Estimates for ideal, clean interfaces

Formula & Method & Remark & Work of separation [J/m²] \\
\hline
CuI(110) [F$\bar{4}$3m] with a Na$_{2}$S$_{5}$(110) [Pnma] overlayer & ML-r²SCAN+rVV10 & - & 0.38 \\
Na$_{2}$Se(110) [Fm$\bar{3}$m] with an Os(0001) [P6$_{3}$/mmc] overlayer & ML-r²SCAN+rVV10 & this method failed a lab check: work of separation & 1.18 \\
Hf$_{2}$Si(101) [I4/mcm] with a MgAg(100) [Pm$\bar{3}$m] overlayer & ML-r²SCAN+rVV10 & - & 2.64 \\
Ti$_{5}$Si$_{3}$(10$\bar{1}$0) [P6$_{3}$/mcm] with a HfSi(001) [Pnma] overlayer & ML-r²SCAN+rVV10 & - & 3.22 \\
RbDyS$_{2}$(0001) [R$\bar{3}$m] with a PtSb(10$\bar{1}$0) [P6$_{3}$/mmc] overlayer & ML-r²SCAN+rVV10 & this method failed a lab check: work of separation & 0.29 \\
SrSn(001) [Cmcm] with an AlB$_{2}$(0001) [P6/mmm] overlayer & ML-r²SCAN+rVV10 & - & 1.38 \\
Al-terminated γ-LiAlO2-type LiAlO$_{2}$(101) covered by Au(001) & ML-r²SCAN+rVV10 & this method failed a lab check: a work of adhesion's change between two substrates & 0.94 \\
SrCN$_{2}$(01$\bar{1}$2) [R$\bar{3}$m] with an InGaSb$_{2}$(100) [P$\bar{4}$m2] [zincblende (110)] overlayer & ML-r²SCAN+rVV10 & - & 0.38 \\